According to ML-HSE06, trigonal GaVTeS6 (space group #150) has an estimated energy gap of 0.89 eV.
At the ML-HSE06 level, CoSb2Te5 (space group R-3m) shows an estimated energy gap of 0.00 eV.